ML estimates for materials that may not exist.

Crystal; Symmetry; Case; Method; Remark; Result
Cd2SnMoN4; Pmn21; (010) surface; ML-r²SCAN; -; valence band maximum below the vacuum level 4.58 eV
Co59Si12B29 glass; -; -; ML-r²SCAN; a learned potential made the glass; energy of formation ΔE_f -0.09 eV per atom